These calculated values have been blurred a little, so none is exact

Q: What does approximate HSE06 give for Sr on Hf's site in monoclinic HfO2 (P21/c) (remark: the host may rearrange around Sr_Hf(+2); the host may rearrange around Sr_Hf(+1))?
A: The double donor level (+2/+1) above Ev is 0.34 eV.

Q: What does approximate HSE06 give for a pair made of a substitutional magnesium impurity at the boron site and a missing boron atom (MgB–VB) in h-boron nitride (P63/mmc, No. 194) (remark: Mg_B–v_B(+1) can rearrange into a lower defect; Mg_B–v_B(0) can rearrange into a lower defect; Mg_B–v_B(0) has rearranged away from the named sites; Mg_B–v_B can rearrange into a lower defect)?
A: The donor level (+1/0) above Ev is 0.73 eV.

Q: What does approximate HSE06 give for a pair made of a substitutional silicon impurity at the germanium site and a substitutional yttrium impurity at the germanium site (SiGe–YGe) in alpha-quartz germanium dioxide (remark: Si_Ge–Y_Ge can rearrange into a lower defect; the host may rearrange around Si_Ge–Y_Ge(+1); the host may rearrange around Si_Ge–Y_Ge(+2))?
A: The double donor level (+2/+1) above Ev is 0.41 eV.

Task: estimate the approximate HSE06 result for a pair made of a substitutional germanium impurity at the zirconium site and a substitutional tantalum impurity at the zirconium site (GeZr–TaZr) in monoclinic zirconia (P21/c, No. 14) (remark: some electrons of Ge_Zr–Ta_Zr(-2) may be the host's own).
Answer: double acceptor level (-1/-2) above Ev 4.94 eV

Q: What does approximate HSE06 give for C on Si's site next to interstitial Li in alpha-quartz SiO2 (P3221) (remark: C_Si–Li_i can rearrange into a lower defect)?
A: The acceptor level (0/-1) above Ev is 5.73 eV.

Q: What does approximate HSE06 give for a pair made of a substitutional phosphorus impurity at the silicon site and a substitutional phosphorus impurity at the silicon site (PSi–PSi) in hafnon (hafnium silicate)?
A: The transition level (+2/0) above Ev is 5.73 eV.

Q: What does approximate HSE06 give for a pair made of a substitutional nitrogen impurity at the oxygen site and a missing oxygen atom (NO–VO) in wurtzite zinc oxide (P63mc, No. 186)?
A: The double donor level (+2/+1) above Ev is 0.34 eV.

Q: What does approximate HSE06 give for a substitutional strontium impurity at the lanthanum site (SrLa) in rhombohedral lanthanum aluminate?
A: The donor level (+1/0) above Ev is 0.11 eV.

Q: What does approximate HSE06 give for a pair made of a substitutional magnesium impurity at the gallium site and a missing oxygen atom (MgGa–VO) in β-gallium oxide?
A: The transition level (+1/-1) above Ev is 3.41 eV.

Task: estimate the approximate HSE06 result for a pair made of a substitutional phosphorus impurity at the carbon site and a carbon interstitial (P_C–C_i) in 4H-silicon carbide (remark: P_C–C_i(0) is lower with its parts further apart).
Answer: acceptor level (0/-1) above Ev 2.46 eV

Task: estimate the approximate HSE06 result for a pair made of a substitutional carbon impurity at the nitrogen site and a substitutional silicon impurity at the aluminum site (CN–SiAl) in w-aluminum nitride.
Answer: double donor level (+2/+1) above Ev 0.32 eV